{"formula": "Sr2Si2O5(OH)2·H2O", "sg": "Fdd2", "xc": "ML-r2SCAN+rVV10 and r2SCAN", "largest longitudinal e [C/m²]": 0.22}
{"formula": "Ba2YAlS5", "sg": "Cmc21", "xc": "ML-r2SCAN meta-GGA", "largest longitudinal e [C/m²]": 0.11}
{"formula": "Ba2BeSe3", "sg": "Cmc21", "xc": "ML-r2SCAN+rVV10 and r2SCAN", "largest longitudinal e [C/m²]": 0.25}
{"formula": "Ba2(NO3)(OH)3", "sg": "P-62m", "xc": "ML-r2SCAN meta-GGA", "largest longitudinal e [C/m²]": 0.21}
{"formula": "MoOBr4", "sg": "I4", "xc": "ML-r2SCAN+rVV10 and r2SCAN", "largest longitudinal e [C/m²]": 1.47}
{"formula": "HgMg7Te8", "sg": "F-43m", "xc": "ML-r2SCAN+rVV10 and r2SCAN", "largest longitudinal e [C/m²]": 0.19}
{"formula": "Ca2BiAsO6", "sg": "Cmc21", "xc": "ML-r2SCAN meta-GGA", "largest longitudinal e [C/m²]": 0.22}
{"formula": "cation-ordered wurtzite Zn3WN4", "xc": "ML-r2SCAN meta-GGA", "largest longitudinal e [C/m²]": 0.57}
{"formula": "dimercury dichloride", "sg": "F-43m", "xc": "ML-r2SCAN meta-GGA", "largest longitudinal e [C/m²]": 0.32}
{"formula": "Na3Cu(BN)4", "sg": "R3c", "xc": "ML-r2SCAN meta-GGA", "largest longitudinal e [C/m²]": 0.26}
{"formula": "Rb5SnP3", "sg": "R3m", "xc": "ML-r2SCAN meta-GGA", "largest longitudinal e [C/m²]": 0.17}
{"formula": "MgAl4As4S", "sg": "R3m", "xc": "ML-r2SCAN meta-GGA", "largest longitudinal e [C/m²]": 0.09}